| crystal | symmetry | functional | remark | result |
|---|---|---|---|---|
| Zn(0001) on Sr-ended SrZrO3(101) (orthorhombic perovskite structure) | - | ML-r2SCAN+rVV10 | this method failed a lab check | interface separation energy 0.88 J m⁻² |
| amorphous Al54Si20Ta16Ti10 oxide | - | ML-DFT-r2SCAN | a learned potential made the glass | predicted bandgap with tail states 3.31 eV |
| Fe1 Mo3 V3 Zn1 | P4/mmm, tetragonal | ML-DFT-r2SCAN | - | plasma energy 3.73 eV |
| La2O3-Bi2O3 glass (molar ratio 94:6) | - | ML-r2SCAN+rVV10 | a learned potential made the glass | energy of formation from the elements -3.51 eV/atom |